NiHfSi2 [Cmcm] was studied in ML-r2SCAN, quasi-harmonic to first order, where its α_V/3 at 300 K (r2SCAN) equals 8.8 ×10⁻⁶ K⁻¹. amorphous MgO-TiO2 (40 mol% TiO2, balance MgO) was studied in ML-hybrid DFT (HSE06) (remark: a learned potential made the glass), where its predicted energy gap including band tails equals 4.35 eV. Within ML-DFT (r2SCAN), a Zr3Ga electrode on a-HfO2 (remark: a learned potential made the glass; this method failed a lab check) is found to have an effective metal work function of 3.51 eV. amorphous Ge42Zn32Bi18Hf8 oxide was studied in ML-r2SCAN+rVV10 (remark: a learned potential made the glass), where its modulus of elasticity in tension equals 71 GPa. Within ML-DFT (r2SCAN), UCa2O5 [C2] is found to have a static dielectric constant of 11.3. Within ML-DFT (r2SCAN), CaPdO5As [P-1] is found to have a static dielectric constant of 15.3. Within ML-r2SCAN+rVV10 with HSE06 band edges, single-layer tungsten disulfide in contact with bismuth(01-12) (remark: this method failed a lab check) is found to have a Schottky barrier to the conduction band of 0.52 eV. Within ML-r2SCAN with HSE06 band edges, a vanadium dopant on a titanium site in TiSc4O8 [C2/m] (remark: further charges may be stable) is found to have a (0/1-) charge transition level above the VBM of 3.25 eV. In2GaAs3 [I-4m2] was studied in ML-r2SCAN and r2SCAN+rVV10, where its static dielectric constant equals 15.7. scheelite-type CaSeO4 was studied in ML-DFT (r2SCAN), where its ε_∞ equals 3.16. Within ML-DFT (r2SCAN), Pt6SrB2 [P6/mmm] is found to have a predicted E_gap of 0.00 eV. The strontium–nickel anti-site defect pair in Sn3Rh4NiSr2 [P-4m2] (charge: 0) was studied in ML-DFT (r2SCAN), where its formation energy of a close antisite pair equals 2.14 eV.